CrRhCo₂ (P4/mmm, tetragonal) / ML-DFT-r2SCAN / predicted band gap E_g 0.00 eV
LaGa3N4 (P321), interstitial N / ML-r2SCAN with HSE06 band edges (remark: further charges may be stable) / acceptor ionization energy (0/-) 1.82 eV
orthorhombic dicalcium germanide, Y-on-Ca substitution (Y_Ca) / ML-r2SCAN with HSE06 band edges (remark: further charges may be stable) / ε(+/0) − E_v 0.71 eV
Zr₂Ge₃ (Pmmn, orthorhombic), (111) surface / ML-DFT-PBEsol / work function Φ 4.19 eV